Rough figures, taken from calculations and perturbed at random

{"formula": "ZnS", "sg": "F-43m", "case": "chromium migration by the interstitial mechanism, zinc-blende, charge +1, unpaired electrons: 5", "xc": "approximate r2SCAN", "kinetic barrier to long-range diffusion (in all three dimensions) [eV]": 0.4}